According to ML-r2SCAN+rVV10, I-4 Ni3P(110) on P4/nmm InBi(001) (remark: this method failed a lab check) has a work of separation of 1.24 J/m^2.

According to ML-r2SCAN+rVV10, YbHg(110) on SrHBr(001) (remark: this method failed a lab check) has a work of separation of 0.37 J/m^2.

According to ML-r2SCAN+rVV10, Pt(111) on YRh2(100) (remark: this method failed a lab check) has a work of separation of 4.36 J/m^2.

At the ML-r2SCAN+rVV10 level, AlSb(110) on InP(111)A, lattice match 2 (remark: this method failed a lab check) shows a work of separation of 1.18 J/m^2.

At the ML-r2SCAN+rVV10 level, P-3m1 PtSe2(0001) on Pn-3m SiC2N4(110) (remark: this method failed a lab check) shows a work of separation of 0.12 J/m^2.

According to ML-r2SCAN+rVV10, TiSi2(021) (Cmcm) on LaB6(111) (remark: this method failed a lab check) has a work of separation of 1.73 J/m^2.

At the ML-r2SCAN+rVV10 level, Cr(100) on Mg2Ge(110) (remark: this method failed a lab check) shows a work of separation of 1.82 J/m^2.

At the ML-r2SCAN+rVV10 level, LiPd(10-11) on AcOBr(001), lattice match 2 (remark: this method failed a lab check) shows a work of separation of 0.46 J/m^2.

At the ML-r2SCAN+rVV10 level, NbIr3(100) on Te2SO7(010) (remark: this method failed a lab check) shows a work of separation of 1.02 J/m^2.

According to ML-r2SCAN+rVV10, PdSi(101) on GaP(110), lattice match 2 (remark: this method failed a lab check) has a work of separation of 1.44 J/m^2.

According to ML-r2SCAN+rVV10, MoSi2(110) on TiSi(001) (remark: this method failed a lab check) has a work of separation of 3.14 J/m^2.

According to ML-r2SCAN+rVV10, RuSb2(110) on SnO2(100) (remark: this method failed a lab check) has a work of separation of 0.97 J/m^2.